Estimates, from a fitted model

For each compound: ML-estimated band gap [eV]; ML-estimated melting point [kelvin]; ML-estimated static dielectric constant; ML-estimated bulk modulus K [GPa]; ML-estimated dielectric constant ε_∞
MgTe0.9Se0.1 | 3.3 1400 7.6 40.3 4.91
Si0.93Sn0.07 | 0.9 1400 12 89 12.4
LiCoOF | 3.6 1400 10 99 2.93
Sb1.95Cu0.05S3 | 1.6 800 72 27.0 12.0
RbI3 | 1.7 520 6.6 6.3 4.58
CaBi2O6 | 2.5 1500 12 89 4.18
Sn0.0174Ir0.5626Rh0.36Se2 | 0.70 1400 19 112 16.7
GdY0.05Sm0.95O3 | 5.4 2400 22 144 4.23
Al3GaS6 | 3.6 1400 9 50 4.85
RbSbS0.2Te1.8 | 0.73 800 22 17.8 9.3
BaLaTlSe3 | 2.2 1400 17 33.5 6.5
Ag2In2SiS6 (Cc) | 2.4 1200 10 39.6 5.7
CuBiPO5 | 2.5 1300 13 69 3.81
In0.96Mn0.04N | 1.1 1600 14 134 7.1
NdIrO3 | 1.4 2000 15 195 6.7
RbEuGeS4 | 1.7 1100 10 26.5 5.2